A fitted model's guesses for materials that may not exist (not first-principles results):

SrSn(PO4)2 (C2/m) by ML-r2SCAN => static dielectric constant 9
Co2MnO6 (P-1) by ML-r2SCAN+U and HSE06 => static dielectric constant 12
CaZrGaFeF12 (P-4m2) by ML-r2SCAN and HSE06 => static dielectric constant 8
Co6OF11 (P1) by ML-r2SCAN+U and HSE06 => static dielectric constant 7
Ag3H6C3S2N3O4 (I-42d) by ML-r2SCAN => static dielectric constant 7
Cu3TaTe3S (R3m) by ML-r2SCAN and r2SCAN+rVV10 => static dielectric constant 8
SrCrTi(PO4)3 (P-3m1) by ML-r2SCAN+U and HSE06 => static dielectric constant 12
In4SnGe2S9 (Pc) by ML-r2SCAN and r2SCAN+rVV10 => static dielectric constant 21